Surrogate-model predictions

bixbyite In2O3, cobalt interstitial migration, q=+1 by surrogate HSE06 => migration barrier 0.79 eV
4H-SiC, arsenic interstitial migration, q=-1 by ML-HSE06 => migration barrier 1.95 eV
zinc-blende GaAs, vacancy-mediated sulfur diffusion on the arsenic sublattice, q=-1 by estimated r2SCAN => migration barrier 2.63 eV
diamond-cubic Si, vacancy-mediated carbon diffusion on the silicon sublattice, q=+1 by ML-r2SCAN => migration barrier 2.73 eV
zinc-blende AlAs, zinc interstitial migration, q=+2 by ML-estimated HSE06 => migration barrier 0.55 eV
tetragonal ZrO2, tellurium interstitial migration, q=+4 by surrogate r2SCAN => migration barrier 2.25 eV
Al2O3 (C2/m), Cu migration by the interstitial mechanism, θ-phase, charge +2 by ML-r2SCAN => migration barrier 0.32 eV
bulk 2H-MoS2, tungsten interstitial migration, q=+2 by ML-predicted r2SCAN => migration barrier 1.25 eV
zinc-blende GaSb, vacancy-mediated tantalum diffusion on the gallium sublattice, q=-3 by ML-r2SCAN => migration barrier 1.89 eV
Sc2O3 (Ia-3), Co migration by the interstitial mechanism, bixbyite, charge +2 by ML-estimated HSE06 => migration barrier 1.5 eV
rutile TiO2, vacancy-mediated iron diffusion on the titanium sublattice, q=0 by estimated r2SCAN => migration barrier 1.95 eV
zinc-blende BN, gold interstitial migration, q=-1 by ML-r2SCAN => migration barrier 3.02 eV
diamond-cubic Ge, antimony interstitial migration, q=+1 by surrogate r2SCAN => migration barrier 1.05 eV
rhombohedral LiTaO3, tellurium interstitial migration, q=0 by estimated HSE06 => migration barrier 0.94 eV
bulk 2H-WS2, germanium interstitial migration, q=+2 by ML-r2SCAN => migration barrier 1.3 eV
AlN (P63mc), B migration by the interstitial mechanism, wurtzite, charge +1 by ML-estimated r2SCAN => migration barrier 1.25 eV
zinc-blende InP, vacancy-mediated lutetium diffusion on the indium sublattice, q=-3 by ML-estimated r2SCAN => migration barrier 1.73 eV
GeO2 (P3121), Mn migration by the interstitial mechanism, α-quartz, charge +1 by surrogate r2SCAN => migration barrier 0.32 eV
TiSi2 (Fddd), Au migration by the vacancy mechanism, C54, on Si's site, paired with a vacancy of Si by ML-estimated r2SCAN => migration barrier 1.33 eV
cuprite Cu2O, zirconium interstitial migration, q=+2 by estimated r2SCAN => migration barrier 0.69 eV
rock-salt MgO, antimony interstitial migration, q=+3 by ML-HSE06 => migration barrier 2.17 eV
wurtzite GaN, selenium interstitial migration, q=+2 by ML-r2SCAN => migration barrier 1.12 eV
ordered zinc-blende InGaAs2, platinum interstitial migration, q=+2 by ML-r2SCAN => migration barrier 0.78 eV